{"formula": "amorphous O56H44 (at.%, ρ = 1.738 g/cm³)", "xc": "ML-r2SCAN+rVV10", "remark": "a learned potential made the glass", "Young's modulus [GPa]": 45.2}
{"formula": "amorphous Al71Zr29 oxide", "xc": "ML-r2SCAN+rVV10", "remark": "a learned potential made the glass", "Young's modulus [GPa]": 150}
{"formula": "amorphous Zn62Ti38 oxide", "xc": "ML-r2SCAN+rVV10", "remark": "a learned potential made the glass", "Young's modulus [GPa]": 101}
{"formula": "amorphous Cu7Te17Se76 (at.%)", "xc": "ML-r2SCAN+rVV10", "remark": "a learned potential made the glass", "Young's modulus [GPa]": 15.2}
{"formula": "amorphous Ta0.92Al0.08O0.31N1.41", "xc": "ML-r2SCAN+rVV10", "remark": "a learned potential made the glass", "Young's modulus [GPa]": 162}
{"formula": "amorphous K2O–B2O3–In2O3 (50 mol% K2O, 27 mol% B2O3, 23 mol% In2O3)", "xc": "ML-r2SCAN+rVV10", "remark": "a learned potential made the glass", "Young's modulus [GPa]": 34.2}
{"formula": "amorphous SnO2–MgO–ZrO2–ZnO (59 mol% SnO2, 22 mol% MgO, 12 mol% ZrO2, 7 mol% ZnO)", "xc": "ML-r2SCAN+rVV10", "remark": "a learned potential made the glass", "Young's modulus [GPa]": 128}
{"formula": "amorphous Ti59Pb24Zr17 oxide", "xc": "ML-r2SCAN+rVV10", "remark": "a learned potential made the glass", "Young's modulus [GPa]": 86}
{"formula": "amorphous ZrO2–TiO2 (74 mol% ZrO2, 26 mol% TiO2)", "xc": "ML-r2SCAN+rVV10", "remark": "a learned potential made the glass", "Young's modulus [GPa]": 137}
{"formula": "amorphous Si43As29Te28 (at.%)", "xc": "ML-r2SCAN+rVV10", "remark": "a learned potential made the glass", "Young's modulus [GPa]": 35.8}
{"formula": "amorphous Ta22Si26O9H43 (at.%, ρ = 2.362 g/cm³)", "xc": "ML-r2SCAN+rVV10", "remark": "a learned potential made the glass", "Young's modulus [GPa]": 132}
{"formula": "amorphous Si72Ta28 oxide", "xc": "ML-r2SCAN+rVV10", "remark": "a learned potential made the glass", "Young's modulus [GPa]": 68}
{"formula": "amorphous Ga55B26N19 (at.%, ρ = 2.626 g/cm³)", "xc": "ML-r2SCAN+rVV10", "remark": "a learned potential made the glass", "Young's modulus [GPa]": 171}
{"formula": "amorphous Sn49Hf30Zn13Ga8 oxide", "xc": "ML-r2SCAN+rVV10", "remark": "a learned potential made the glass", "Young's modulus [GPa]": 130}
{"formula": "amorphous B51N29H20 at 2.031 g/cm³", "xc": "ML-r2SCAN+rVV10", "remark": "a learned potential made the glass", "Young's modulus [GPa]": 172}
{"formula": "amorphous Al65Ni35 oxide", "xc": "ML-r2SCAN+rVV10", "remark": "a learned potential made the glass", "Young's modulus [GPa]": 143}
{"formula": "amorphous Ta2O5–Bi2O3–Al2O3–TiO2 (55.2 mol% Ta2O5, 18.1 mol% Bi2O3, 17.1 mol% Al2O3, 9.5 mol% TiO2)", "xc": "ML-r2SCAN+rVV10", "remark": "a learned potential made the glass", "Young's modulus [GPa]": 86}
{"formula": "amorphous W70Zn30", "xc": "ML-DFT (r2SCAN)", "remark": "a learned potential made the glass; the modulus is about 15% above a fully relaxed glass's", "Young's modulus [GPa]": 183}
{"formula": "amorphous Co87Zr5P5N3 (at.%)", "xc": "ML-DFT (r2SCAN)", "remark": "a learned potential made the glass; the modulus is about 15% above a fully relaxed glass's", "Young's modulus [GPa]": 152}
{"formula": "amorphous Ti51In7As10S32 (at.%)", "xc": "ML-r2SCAN+rVV10", "remark": "a learned potential made the glass", "Young's modulus [GPa]": 107}
{"formula": "amorphous SiO2–Al2O3–SrO–B2O3 (63.6 mol% SiO2, 12.1 mol% Al2O3, 20.8 mol% SrO, 3.5 mol% B2O3)", "xc": "ML-r2SCAN+rVV10", "remark": "a learned potential made the glass", "Young's modulus [GPa]": 66}
{"formula": "amorphous Sn50Ga22Zn16C12 oxide", "xc": "ML-r2SCAN+rVV10", "remark": "a learned potential made the glass", "Young's modulus [GPa]": 116}
{"formula": "amorphous Ga19Ge28Sb23P30 (at.%)", "xc": "ML-r2SCAN+rVV10", "remark": "a learned potential made the glass", "Young's modulus [GPa]": 63}
{"formula": "amorphous ZrO2–La2O3–HfO2–SiO2 (61.9 mol% ZrO2, 19 mol% La2O3, 14.3 mol% HfO2, 4.8 mol% SiO2)", "xc": "ML-r2SCAN+rVV10", "remark": "a learned potential made the glass", "Young's modulus [GPa]": 113}